Compound & Symmetry & Case & Method & Remark & Result \\
\hline
Eu$_2$H$_3$Cl & P$\bar{3}$m1, trigonal & - & ML-DFT (r2SCAN) & - & predicted direct band gap deformation potential ∂E$_g$,dir/∂ln V 1.19 eV \\
In$_2$Se$_2$Te & C2/m, monoclinic & for T = 300 K & ML-r2SCAN+rVV10 & - & median lifetime of heat-carrying phonons 10.4 ps \\
Sr$_2$HCl$_2$F & R3, rhombohedral & - & ML-r2SCAN+rVV10 & - & effective mass of holes in the a–b plane 8.5 mₑ \\
Bi(0001) on top of Hf-terminated orthorhombic perovskite-type SrHfO$_3$(101) & - & - & ML-r2SCAN+rVV10 & this method failed a lab check & adhesion work (no more than twice the surface energy of the metal) 0.440 J/m2 \\
Ag(111) on top of SrHBr(001) & - & - & ML-r2SCAN+rVV10 with HSE06 band edges & this method failed a lab check & Schottky barrier to the valence band 3.09 eV \\
(NH$_4$)$_2$Ge$_7$S$_{15}$ & C2/c, monoclinic & - & ML-hybrid DFT (HSE06) & - & predicted lowest direct bandgap 2.96 eV \\
ZnCa$_3$O$_4$ & Pmmm, orthorhombic & - & ML-r2SCAN shifted to the HSE06 gap & - & birefringence at 589 nm 0.0162 \\
Co$_8$Ni$_6$Pd$_3$Ru$_{11}$ & P4/mmm, tetragonal & - & ML-DFT (r2SCAN) & - & magnetization 0.696 T \\
Ti3Cu4 & I4/mmm & - & ML-DFT (r2SCAN) & - & reflectance at 650 nm 57.0 % \\
UNTe & I4/mmm, tetragonal & - & ML-DFT (r2SCAN) & - & degree of spin polarisation at the Fermi energy 99 % \\
BaPtS$_6$ & P$\bar{1}$, triclinic & - & ML-r2SCAN+rVV10 shifted to the HSE06 gap & - & predicted energy difference ΔE (absorption onset minus band gap) 0.195 eV \\
Ba$_8$Sr$_4$Zn$_3$Ag$_9$ & Cmcm, orthorhombic & - & ML-DFT (r2SCAN) & - & hyperbolic window width 0.000 eV \\